Surrogate-model predictions

{"compound": "Ta5N6(0001) (P63/mcm) deposited on Ge2ON2(010) (Cmc21)", "method": "ML-predicted r2SCAN+rVV10", "remark": "this method failed a lab check: work of separation", "work of separation per unit area [J m⁻²]": 3.3}
{"compound": "Ti(0001) on Y2Si2O7(111) (thortveitite structure)", "method": "ML-predicted r2SCAN+rVV10", "remark": "this method failed a lab check: a work of adhesion's change between two substrates", "interface separation energy [J m⁻²]": 2.3}